Rough figures, taken from calculations and perturbed at random

According to approximate DFT-HSE06, the (Ti_Hf + Va_O) complex in monoclinic HfO2 (P2_1/c, monoclinic) has a binding energy Eb for Fermi level at the host's own trapped hole's level (positive if bound) of 0.33 eV.
At the approximate DFT-HSE06 level, Zn on Ga's site next to interstitial Ga in wurtzite GaN (P63mc) (remark: Zn_Ga–Ga_i(0) has rearranged away from the named sites) shows a binding energy Eb for neutral pair from neutral constituents (positive if bound) of 3.54 eV.